ML-r2SCAN predicts that the CuS/CdSe (000-1) contact has an interfacial energy per unit area (γ_int) of 0.46 J/m^2.
ML-r2SCAN predicts that the AuIn2/InAlP2 (110) contact has an interfacial energy per unit area (γ_int) of 0.79 J/m^2.
ML-r2SCAN predicts that the CuTe/InAlP2 (001) contact has an interfacial energy per unit area (γ_int) of 0.42 J/m^2.
ML-r2SCAN gives the Ru/F-terminated diamond (100) contact an interfacial energy per unit area (γ_int) of -0.89 J/m^2.
ML-r2SCAN predicts that the TaPt3/GaSb (110) contact has an interfacial energy per unit area (γ_int) of 0.59 J/m^2.
ML-r2SCAN gives ZrTe3 on GaP(001) an interfacial energy per unit area (γ_int) of 0.57 J/m^2.
ML-r2SCAN predicts that Ni3Si on AlGaAs2(001) has an interfacial energy per unit area (γ_int) of 1.31 J/m^2.
ML-r2SCAN predicts that the ScPd2Ga/Si (100) contact has an interfacial energy per unit area (γ_int) of 0.47 J/m^2.
ML-r2SCAN gives the Zr/CdSe (0001) contact an interfacial energy per unit area (γ_int) of -1.05 J/m^2.
ML-r2SCAN gives the CaMg2/3C-SiC (100) contact an interfacial energy per unit area (γ_int) of 1.53 J/m^2.
ML-r2SCAN predicts that the Ni3Si/ZnO (000-1) contact has an interfacial energy per unit area (γ_int) of 1.43 J/m^2.
ML-r2SCAN predicts that the RhSb/InAlAs2 (001) contact has an interfacial energy per unit area (γ_int) of 0.82 J/m^2.
ML-r2SCAN gives the Au3In/GaAs (110) contact an interfacial energy per unit area (γ_int) of 0.55 J/m^2.
ML-r2SCAN predicts that the Nb3Ga2/3C-SiC (100) contact has an interfacial energy per unit area (γ_int) of 2.24 J/m^2.
ML-r2SCAN gives LaC2 on β-Ga2O3(001) an interfacial energy per unit area (γ_int) of -1.84 J/m^2.
ML-r2SCAN gives ScGa2 on Cd2SeTe(001) an interfacial energy per unit area (γ_int) of -0.02 J/m^2.
ML-r2SCAN predicts that the LaSn3/ZnSe (001) contact has an interfacial energy per unit area (γ_int) of -0.55 J/m^2.
ML-r2SCAN predicts that the PdGe/AlP (110) contact has an interfacial energy per unit area (γ_int) of 0.98 J/m^2.
ML-r2SCAN gives Hf2Ni on InGaAs2(110) an interfacial energy per unit area (γ_int) of -0.06 J/m^2.
ML-r2SCAN gives SrGe on AlP(110) an interfacial energy per unit area (γ_int) of 0.21 J/m^2.
ML-r2SCAN gives the ScIr/GaN (0001) contact an interfacial energy per unit area (γ_int) of 1.30 J/m^2.
ML-r2SCAN predicts that the TiN/4H-SiC (000-1) contact has an interfacial energy per unit area (γ_int) of 1.19 J/m^2.
ML-r2SCAN gives the TaMoN/ZnS (110) contact an interfacial energy per unit area (γ_int) of 0.14 J/m^2.
ML-r2SCAN predicts that the Sc3In/BAs (110) contact has an interfacial energy per unit area (γ_int) of -1.21 J/m^2.